ML estimates for real and hypothetical materials (not calculations).

1. Ag4AlSn (P4/mmm): ML-r²SCAN ω_p 6.82 eV
2. CuNbTe2 (P2_1/m): ML-r²SCAN ω_p 1.97 eV
3. Mg2Rh5B4 (Fmmm): ML-r²SCAN ω_p 3.61 eV
4. Hf2GaCo3 (P4mm): ML-r²SCAN ω_p 3.28 eV
5. La3Sc2Pd (P4/mmm): ML-r²SCAN ω_p 3.30 eV
6. Ag2Au2In (P321): ML-r²SCAN ω_p 6.82 eV
7. Mg2Ag7InSb2 (Cmmm): ML-r²SCAN ω_p 4.89 eV
8. Co5Ni2 (C2/m): ML-r²SCAN ω_p 6.71 eV
9. Cu4Bi2AsP (P-3m1): ML-r²SCAN ω_p 6.31 eV
10. Ti2NbAu (P4/mmm): ML-r²SCAN ω_p 4.54 eV
11. Zr3Al7Cu8Ru (R-3m): ML-r²SCAN ω_p 3.28 eV
12. Sr6YTi4GaO18 (P4/mmm): ML-r2SCAN+U ω_p 1.57 eV
13. Zr9Ti2Zn9Ni3Pt4 (P-62m): ML-r²SCAN ω_p 2.55 eV
14. In5Ge (C2/m): ML-r²SCAN ω_p 8.49 eV
15. SrSi14Pt7Se (Im-3): ML-r²SCAN ω_p 3.06 eV
16. ErIn2Si6NiB4 (Pbam): ML-r²SCAN ω_p 3.25 eV